Surrogate-model predictions

Within ML-estimated r2SCAN+rVV10, a film of SrNb4O6 (001) on tetragonal BaTiO3 (110) (remark: this method failed a lab check: work of separation) is found to have a work of separation of 1.3 J/m².

a film of La2Pd2O5 (100) on ScAl3C3 (0001) was studied in ML-estimated r2SCAN+rVV10, where its work of separation equals 2.2 J/m².

a film of Pd2B (010) on Ca2Si (100) was studied in ML-estimated r2SCAN+rVV10 (remark: this method failed a lab check: work of separation), where its work of separation equals 2.2 J/m².

a film of AlN (11-20) on CuCl (110) was studied in ML-estimated r2SCAN+rVV10, where its work of separation equals 1.1 J/m².

a film of Ag (111) on IrF3 (10-14) was studied in ML-estimated r2SCAN+rVV10 (remark: this method failed a lab check: work of separation), where its work of separation equals 1.8 J/m².

a film of Y2C (0001) on BaPbO3 (110) was studied in ML-estimated r2SCAN+rVV10 (remark: this method failed a lab check: work of separation), where its work of separation equals 4.7 J/m².

a film of TiAlN2 (001) [rock salt (100)] on NaCl (110) was studied in ML-estimated r2SCAN+rVV10 (remark: this method failed a lab check: work of separation), where its work of separation equals 0.6 J/m².

Within ML-estimated r2SCAN+rVV10, a film of Mo3B2 (100) on CdCN2 (01-12) (remark: this method failed a lab check: work of separation) is found to have a work of separation of 1.6 J/m².

Within ML-estimated r2SCAN+rVV10, a film of InI (010) on Ga4GeO8 (20-1) is found to have a work of separation of 0.4 J/m².

I4/mcm Zr2Si(001) on Fm-3m ZrN(100) was studied in ML-estimated r2SCAN+rVV10, where its work of separation equals 3.2 J/m².

a film of TaNi2 (001) on BaTiF6 (11-20) was studied in ML-estimated r2SCAN+rVV10 (remark: this method failed a lab check: work of separation), where its work of separation equals 0.6 J/m².

Within ML-estimated r2SCAN+rVV10, the interface between TiAl (101) and Al-terminated Ti2AlC (0001) (remark: this method has passed no lab check, and failed one on pairs that react) is found to have a work of separation of 3.1 J/m².

Fm-3m Ac(111) on P4mm PbTiO3(100) was studied in ML-estimated r2SCAN+rVV10 (remark: this method failed a lab check: work of separation), where its work of separation equals 2.2 J/m².

a film of PtTe (0001) on SiTe2 (10-10) was studied in ML-estimated r2SCAN+rVV10, where its work of separation equals 0.3 J/m².

a film of Cu (100) on KMgH3 (100) was studied in ML-estimated r2SCAN+rVV10 (remark: this method failed a lab check: work of separation), where its work of separation equals 0.7 J/m².

Within ML-estimated r2SCAN+rVV10, a film of InSe (0001) (P-6m2) on RbHoS2 (0001) is found to have a work of separation of 0.2 J/m².

Within ML-estimated r2SCAN+rVV10, I4/mmm Pt2Si(100) on Pm-3m YbIn(100) is found to have a work of separation of 3.1 J/m².

Within ML-estimated r2SCAN+rVV10, a film of LuRh2 (111) on ZrRu (110) is found to have a work of separation of 4.3 J/m².

Within ML-estimated r2SCAN+rVV10, P4/nmm LaSF(001) on Pm-3m RbAu(100) is found to have a work of separation of 0.7 J/m².

a film of VRh3 (100) on Ir (110) was studied in ML-estimated r2SCAN+rVV10, where its work of separation equals 6.3 J/m².

the interface between In (101) and MgTiO3 (0001) was studied in ML-estimated r2SCAN+rVV10 (remark: this method failed a lab check: a work of adhesion's change between two substrates), where its work of separation equals 0.6 J/m².

a film of NdMg2 (111) on Mo (111) was studied in ML-estimated r2SCAN+rVV10, where its work of separation equals 3.3 J/m².

Within ML-estimated r2SCAN+rVV10, a film of Sn (110) on IrO2 (110) is found to have a work of separation of 2.3 J/m².

a film of tetragonal MoO2 (100) on MgTi2O5 (001) was studied in ML-estimated r2SCAN+rVV10 (remark: this method failed a lab check: work of separation), where its work of separation equals 1.7 J/m².

a film of Li (100) on Mo3Ge (100) was studied in ML-estimated r2SCAN+rVV10, where its work of separation equals 2.2 J/m².

Within ML-estimated r2SCAN+rVV10, a film of La2Si2O7 (001) on BiInO3 (100) is found to have a work of separation of 1.5 J/m².

Within ML-estimated r2SCAN+rVV10, P4/mmm FePt(001) on I4/mcm Ba3TiS5(001) (remark: this method failed a lab check: work of separation) is found to have a work of separation of 1.1 J/m².

Within ML-estimated r2SCAN+rVV10, a film of Zr2Si (101) on Re (10-11) is found to have a work of separation of 5.2 J/m².

Within ML-estimated r2SCAN+rVV10, a film of Al (111) on Ba2PbO4 (112) (remark: this method failed a lab check: work of separation) is found to have a work of separation of 2.7 J/m².

Within ML-estimated r2SCAN+rVV10, a film of LaH2 (111) on Ru (0001) is found to have a work of separation of 3 J/m².

a film of Lu2Sn2O7 (110) on GdAlO3 (001) was studied in ML-estimated r2SCAN+rVV10, where its work of separation equals 1.5 J/m².

a film of LaPb3 (110) on MgTe2 (110) was studied in ML-estimated r2SCAN+rVV10 (remark: this method failed a lab check: work of separation), where its work of separation equals 1.4 J/m².